Surrogate-model predictions

ML-r2SCAN+rVV10 gives Sb2Se3(100) covered by V3B2(100) (remark: this method failed a lab check: work of separation) a work of separation of 2.74 J/m².
ML-r2SCAN+rVV10 predicts that I-42d CuBS2(101) on C2/m Lu2Si2O7(110) has a work of separation of 0.99 J/m².
ML-r2SCAN+rVV10 gives Y(0001) on Ca-ended CaSnO3(010) (orthorhombic perovskite structure) (remark: this method failed a lab check: a work of adhesion's change between two substrates) a work of separation of 1.76 J/m².
ML-r2SCAN+rVV10 gives Im-3 IrAs3(100) on Pbca PdSe2(001) a work of separation of 0.67 J/m².
ML-r2SCAN+rVV10 gives Rh(111) covered by TbMg(110) a work of separation of 4.27 J/m².
ML-r2SCAN+rVV10 predicts that LaPt2(111) covered by FeAl3Si2(110) has a work of separation of 3.03 J/m².
ML-r2SCAN+rVV10 gives AlAsO4(01-12) covered by SiO2(100) [P4_12_12] a work of separation of 2.59 J/m².
ML-r2SCAN+rVV10 gives MnPt(001) covered by CoGa(111) a work of separation of 4.38 J/m².
ML-r2SCAN+rVV10 gives Fm-3m TbN(100) on Fm-3m Rb2O(111) a work of separation of 0.43 J/m².
ML-r2SCAN+rVV10 predicts that KLaS2(0001) covered by MgPd(100) (remark: this method failed a lab check: work of separation) has a work of separation of 0.36 J/m².
ML-r2SCAN+rVV10 predicts that P6/mmm CoSn(20-21) on Pnma Sr2Si(010) (remark: this method failed a lab check: work of separation) has a work of separation of 1.93 J/m².
ML-r2SCAN+rVV10 predicts that TaON(100) covered by Ta2Si(101) (remark: this method failed a lab check: work of separation) has a work of separation of 2.48 J/m².
ML-r2SCAN+rVV10 predicts that Ti6Ge5(110) covered by Cr2AlC(0001) has a work of separation of 4.68 J/m².
ML-r2SCAN+rVV10 predicts that CrB4(100) covered by CoSn(10-10) has a work of separation of 3.53 J/m².
ML-r2SCAN+rVV10 predicts that RuIn3(101) covered by InP(110) has a work of separation of 1.62 J/m².
ML-r2SCAN+rVV10 gives P63/mmc NbSe2(0001) on P6/mmm LaZn5(0001) a work of separation of 1.43 J/m².
ML-r2SCAN+rVV10 predicts that P63/mmc Zn(0001) on P-3m1 TiTe2(0001) has a work of separation of 0.6 J/m².
ML-r2SCAN+rVV10 gives Sb2Se3(101) covered by VN(100) (remark: this method failed a lab check: work of separation) a work of separation of 0.68 J/m².
ML-r2SCAN+rVV10 gives CaH2(001) covered by Y4C5(100) (remark: this method failed a lab check: work of separation) a work of separation of 1.35 J/m².
ML-r2SCAN+rVV10 gives P-3m1 CaMg2Bi2(0001) on R-3m Ba2NF(01-12) a work of separation of 0.75 J/m².
ML-r2SCAN+rVV10 gives Pnma Ir3Si4(100) on I4/mmm NbGa3(101) a work of separation of 3.17 J/m².
ML-r2SCAN+rVV10 gives P21/m HfSe3(10-1) on R3m Sb2TeSe2(0001) a work of separation of 0.29 J/m².
ML-r2SCAN+rVV10 predicts that WC-terminated W2C(110) (ζ-Fe2N structure) covered by TiAl(101) (remark: this method has passed no lab check, and failed one on pairs that react) has a work of separation of 4.12 J/m².
ML-r2SCAN+rVV10 gives NdRhO3(001) covered by Re(0001) (remark: this method failed a lab check: work of separation) a work of separation of 3.27 J/m².
ML-r2SCAN+rVV10 gives SbI3(0001) covered by ZrTe(11-20) (remark: this method failed a lab check: work of separation) a work of separation of 1.14 J/m².
ML-r2SCAN+rVV10 gives TiSi(210) covered by In(110) a work of separation of 1.44 J/m².
ML-r2SCAN+rVV10 gives BaAu2P4(001) covered by Ni2In3(01-11) (remark: this method failed a lab check: work of separation) a work of separation of 1.62 J/m².
ML-r2SCAN+rVV10 gives Pd4S(110) covered by Pd5B2(100) a work of separation of 3.41 J/m².
ML-r2SCAN+rVV10 gives Ca(100) covered by Nb4O5(100) a work of separation of 2.71 J/m².
ML-r2SCAN+rVV10 predicts that NbIr(110) covered by Co2AlSi2(0001) has a work of separation of 4.24 J/m².
ML-r2SCAN+rVV10 predicts that WO3(001) covered by VNi3(001) (remark: this method failed a lab check: work of separation) has a work of separation of 1.65 J/m².
ML-r2SCAN+rVV10 gives Si(111) covered by HfH2(101) (remark: this method failed a lab check: work of separation) a work of separation of 2.4 J/m².